Estimated by a model fitted to DFT

crystal & theory & remark & work of separation [J/m²] \\
\hline
tetragonal LaCuOSe (101) with a hexagonal Sm (0001) overlayer & ML-r2SCAN+rVV10 & this method failed a lab check: work of separation & 1.87 \\
face-centered cubic Ni (100) with a D022 NbGa3 (101) overlayer & ML-r2SCAN+rVV10 & - & 4.08 \\